Q: What does ML-r²SCAN give for amorphous SiO2/HfO2 with a mixed-oxide dipole layer (75% Po, 25% Sr) (remark: a learned potential made the glass; this method failed a lab check; the HfO2 is largely crystalline)?
A: The ΔVT is -0.94 V.

Q: What does ML-r²SCAN give for amorphous SiO2/HfO2 with a mixed-oxide dipole layer (75% Zr, 25% Nb) (remark: a learned potential made the glass; this method failed a lab check; the HfO2 is largely crystalline)?
A: The ΔVT is -0.09 V.

Q: What does ML-r²SCAN give for amorphous SiO2/HfO2 with a mixed-oxide dipole layer (75% Cs, 25% Pr) (remark: a learned potential made the glass; this method failed a lab check; the HfO2 is largely crystalline)?
A: The ΔVT is -1.85 V.

Task: estimate the ML-r²SCAN result for amorphous SiO2/HfO2 with a mixed-oxide dipole layer (50% Gd, 50% Nb) (remark: a learned potential made the glass; this method failed a lab check; the HfO2 is largely crystalline).
Answer: ΔVT -0.21 V